ML estimates:

We ran ML-r²SCAN on a (131)-oriented Y2CuSn surface [No. 38] and found that its workfunction is 3.63 eV.